# Output of a DFT surrogate for known or invented materials (not simulated directly)

When the HfZrO₄(001) [P1̄] [baddeleyite (001)]/HfSe₃(101) [P2₁/m] heterointerface, coincidence cell 2 is calculated with ML-r2SCAN+rVV10 with HSE06 band edges, the valence-band edge of HfZrO₄ above that of HfSe₃ is -3.13 eV.

When Fm-3m KI(100) on P-3m1 CaMg2N2(10-11), fit 2 is calculated with ML-r2SCAN+rVV10 with HSE06 band edges, the valence-band edge of KI above that of CaMg₂N₂ is -2.56 eV.

When the AlInAs₂(100) [P4̄m2] [zincblende (110)]/CuInS₂(110) [I4̄2d] heterointerface is calculated with ML-r2SCAN+rVV10 with HSE06 band edges, the valence-band edge of AlInAs₂ above that of CuInS₂ is 0.39 eV.

When P63/mmc Na3P(0001) on Pna21 CdP2(100) is calculated with ML-r2SCAN+rVV10 with HSE06 band edges, the valence-band edge of Na₃P above that of CdP₂ is 0.24 eV.

When the P(010) [Cmce]/GaGeTe(0001) [R3̄m] heterointerface is calculated with ML-r2SCAN+rVV10 with HSE06 band edges, the valence-band edge of P above that of GaGeTe is 0.20 eV.

We ran ML-r2SCAN+rVV10 with HSE06 band edges on the SrAgP(0001) [P6₃/mmc]/PbTi₃O₇(100) [P2₁/m] heterointerface and found that its valence-band edge of SrAgP above that of PbTi₃O₇ is 2.98 eV.

We ran ML-r2SCAN+rVV10 with HSE06 band edges on the GaN(101̄0) [P6₃mc]/HoAuSn(110) [F4̄3m] heterointerface (remark: 4f levels left out) and found that its valence-band edge of GaN above that of HoAuSn is -2.31 eV.

When the HfO₂(100) [P4₂/nmc]/AlSb(110) [F4̄3m] heterointerface is calculated with ML-r2SCAN+rVV10 with HSE06 band edges, the valence-band edge of HfO₂ above that of AlSb is -4.26 eV.

When the Ge₃N₄(101̄0) [P31c]/BiCuS₂(001) [Pnma] heterointerface is calculated with ML-r2SCAN+rVV10 with HSE06 band edges, the valence-band edge of Ge₃N₄ above that of BiCuS₂ is -0.66 eV.

When the AgInO₂(011̄2) [R3̄m]/HfS₂(0001) [P3̄m1] heterointerface, coincidence cell 2 is calculated with ML-r2SCAN+rVV10 with HSE06 band edges, the valence-band edge of AgInO₂ above that of HfS₂ is 0.59 eV.

When the CuInSe₂(101) [I4̄2d]/AlGa₃N₄(010) [Cm] [wurtzite (11-20)] heterointerface is calculated with ML-r2SCAN+rVV10 with HSE06 band edges, the valence-band edge of CuInSe₂ above that of AlGa₃N₄ is 1.36 eV.

When the Bi₂O₂S(110) [Pnnm]/CdS(111)A [F4̄3m] heterointerface is calculated with ML-r2SCAN+rVV10 with HSE06 band edges, the valence-band edge of Bi₂O₂S above that of CdS is 0.27 eV.

When the PdS₂(001) [Pbca]/AgGaS₂(101) [I4̄2d] heterointerface is calculated with ML-r2SCAN+rVV10 with HSE06 band edges, the valence-band edge of PdS₂ above that of AgGaS₂ is 0.61 eV.

We ran ML-r2SCAN+rVV10 with HSE06 band edges on the Sr₃Sn₂O₇(100) [Cmcm]/BaS(100) [Fm3̄m] heterointerface, coincidence cell 2 and found that its valence-band edge of Sr₃Sn₂O₇ above that of BaS is -1.15 eV.

When the Ca₂Si(100) [Pnma]/TeO₂(100) [P4₁2₁2] heterointerface is calculated with ML-r2SCAN+rVV10 with HSE06 band edges, the valence-band edge of Ca₂Si above that of TeO₂ is 2.67 eV.

When the NaI(110) [Fm3̄m]/AlF₃(011̄2) [R3̄c] heterointerface is calculated with ML-r2SCAN+rVV10 with HSE06 band edges, the valence-band edge of NaI above that of AlF₃ is 5.69 eV.

When P-3m1 MgI2(01-11) on Fm-3m CrN(100) is calculated with ML-r2SCAN+rVV10 with HSE06 band edges, the valence-band edge of MgI₂ above that of CrN is -1.39 eV.

We ran ML-r2SCAN+rVV10 with HSE06 band edges on the CsF(100) [Fm3̄m]/Ca₃BiN(100) [Pm3̄m] heterointerface, coincidence cell 2 and found that its valence-band edge of CsF above that of Ca₃BiN is -6.45 eV.

We ran ML-r2SCAN+rVV10 with HSE06 band edges on the ZnAl₂S₄(100) [Fd3̄m]/GeSb₂Te₄(0001) [R3̄m] heterointerface and found that its valence-band edge of ZnAl₂S₄ above that of GeSb₂Te₄ is -2.61 eV.

We ran ML-r2SCAN+rVV10 with HSE06 band edges on the LaCuOSe(101) [P4/nmm]/Ca₂SiO₄(100) [Pnma] heterointerface and found that its valence-band edge of LaCuOSe above that of Ca₂SiO₄ is 2.89 eV.

We ran ML-r2SCAN+rVV10 with HSE06 band edges on the Ca₃SnO(110) [Pm3̄m]/CdS(101̄0) [P6₃mc] heterointerface and found that its valence-band edge of Ca₃SnO above that of CdS is 2.69 eV.

We ran ML-r2SCAN+rVV10 with HSE06 band edges on Fm-3m RbI(100) on Pm-3m CsPbCl3(100) and found that its valence-band edge of RbI above that of CsPbCl₃ is -1.14 eV.

When the YOF(011̄2) [R3̄m]/ZrO₂(001) [P4₂/nmc] heterointerface is calculated with ML-r2SCAN+rVV10 with HSE06 band edges, the valence-band edge of YOF above that of ZrO₂ is 0.24 eV.

When the LiCl(100) [Fm3̄m]/C(110) [Fd3̄m] heterointerface, coincidence cell 2 is calculated with ML-r2SCAN+rVV10 with HSE06 band edges, the valence-band edge of LiCl above that of C is -0.92 eV.

When the SrWO₄(001) [I4₁/a]/Ba₅Ta₄O₁₅(0001) [P3̄m1] heterointerface is calculated with ML-r2SCAN+rVV10 with HSE06 band edges, the valence-band edge of SrWO₄ above that of Ba₅Ta₄O₁₅ is -0.99 eV.

When P3221 CaIr2P2(0001) on P-3m1 MgI2(0001) is calculated with ML-r2SCAN+rVV10 with HSE06 band edges, the valence-band edge of CaIr₂P₂ above that of MgI₂ is 3.15 eV.

We ran ML-r2SCAN+rVV10 with HSE06 band edges on the Zn₂PN₃(100) [Cmc2₁]/Al₄C₃(0001) [R3̄m] heterointerface and found that its valence-band edge of Zn₂PN₃ above that of Al₄C₃ is -1.07 eV.

When the GaN(101̄0) [P6₃mc]/V₂MoO₈(010) [Cmm2] heterointerface is calculated with ML-r2SCAN+rVV10 with HSE06 band edges, the valence-band edge of GaN above that of V₂MoO₈ is 0.63 eV.

When the SrTiN₂(001) [P4/nmm]/KAuO₂(001) [Pmmm] heterointerface is calculated with ML-r2SCAN+rVV10 with HSE06 band edges, the valence-band edge of SrTiN₂ above that of KAuO₂ is 1.37 eV.

We ran ML-r2SCAN+rVV10 with HSE06 band edges on the ZnSb₂O₆(101) [P4₂/mnm]/LaOS(201) [Cmce] heterointerface, coincidence cell 2 and found that its valence-band edge of ZnSb₂O₆ above that of LaOS is -2.76 eV.

When the LaP(100) [Fm3̄m]/ZnSnAs₂(110) [I4̄2d] heterointerface, coincidence cell 2 is calculated with ML-r2SCAN+rVV10 with HSE06 band edges, the valence-band edge of LaP above that of ZnSnAs₂ is 0.13 eV.

We ran ML-r2SCAN+rVV10 with HSE06 band edges on P42/nmc ZrO2(100) on Fdd2 Ba3P4(100) and found that its valence-band edge of ZrO₂ above that of Ba₃P₄ is -3.64 eV.